Within ML-r2SCAN+rVV10, a-Se-Sb-Te (24 at.% Sb and 7 at.% Te, balance Se) (remark: a learned potential made the glass) is found to have a tensile modulus of 18.0 GPa.
The (01-1) surface of Fe21O23 (P1) (from the bulk band edges) was studied in ML-HSE, where its VBM depth below vacuum equals 4.73 eV.
Ba2CaSn2WO9 (P21) was studied in ML-r²SCAN, where its optical permittivity ε$_{opt}$ equals 5.18.
β-Al0.75Ga1.25O3/β-AlGaO3 on β-Al1.25In0.25Ga0.5O3(001) was studied in an ML model of a dielectric-dependent hybrid + SOC (remark: this method failed a lab check), where its conduction band offset ΔE$_{c}$ (positive if lower in the first layer) equals 0.28 eV.
amorphous tantalum zirconium aluminum oxide (Ta$_{0.46}$Zr$_{0.28}$Al$_{0.26}$O$_{2.1}$) was studied in ML-r2SCAN+rVV10 (remark: a learned potential made the glass), where its formation energy equals -3.24 eV/atom.
Within ML-r2SCAN+rVV10, two-layer Y$_{2}$GeI$_{2}$ (bulk space group 166) (remark: this method failed a lab check) is found to have an ideal work of separation of 0.218 J m⁻².
W on Sb's site in Sb2Ge3O9 (P63/m) was studied in ML-r2SCAN with HSE06 band edges (remark: further charges may be stable), where its (+/0) donor level above the valence band equals 2.71 eV.
Y$_{2}$CoAlO$_{6}$ (R$\bar{3}$) was studied in ML-r2SCAN+U, where its static dielectric constant equals 19.5.